Estimates, from a fitted model

For each compound: ML-estimated volume per atom [Å³ per atom]; ML-estimated bulk modulus B [GPa]; ML-estimated coefficient of linear thermal expansion [10⁻⁶/K]
Br3Hf: 31 17 27
Si5Tb2Te3: 24 50 10
TbTe2: 29 64 14
Cl2O11Se6: 16.6 24 27
Hf5In3: 22 110 10
AsH3Li6OS3: 14.1 24 22
Ca3MgO6Ru: 11.9 130 12
CeB4H2BrO8: 11.1 74 10
SrMgSbCl: 29 37 20
V2FeNa3O8: 12.7 73 14
AgBi(AsS3)2: 22 33 15
NiH4Ba6PNa2F2 (Pmma): 25 26 24
SrTi0.05Cr0.95O4: 14.3 65 13
F6PdSr2 (Cmce, #64): 15.7 66 15
Ge2K3O13Sb3: 14.2 90 10
BO3S3Y3: 16.7 100 10
Cl4I2K2Zr (Fm-3m, #225): 33 14 32
AuMnYb: 21 74 18
B6Co21Y2: 10.7 200 11
AlAs3O8: 13.4 39 13
B6H5ISe: 13.8 14 25
BaSrMnAs2: 29 41 15
HoMo6Te8: 24 60 12
EuSi2P2O2 (R3c): 17.4 61 9
Ni2O6ReSr: 11.3 150 10
Cl2W: 24 22 21
Hg0.69Be0.31Se: 24 59 7.1
Ce0.7Y0.3Be13: 10.0 110 8
Eu2Gd2GeO8: 13.7 150 7.3